Crystal, Symmetry, Theory, Remark, Result
Pb3PoO4Br2, Amm2, ML-r2SCAN, -, effective hole mass 1.50 m_e
"amorphous Ga–Sn–O (18.6 at.% Ga, 17.9 at.% Sn and 63.6 at.% O)", -, ML-r2SCAN+rVV10, a learned potential made the glass, density 6.06 g/cm³
B-terminated MoB2(0001) covered by La(111), -, ML-r2SCAN+rVV10, this method failed a lab check, separation work 3.98 J m-2
P42/mnm MgF2(110) on C2/m Ga4GeO8(20-1), -, ML-r2SCAN+rVV10 with HSE06 band edges, -, E_v(MgF2) - E_v(Ga4GeO8) -2.00 eV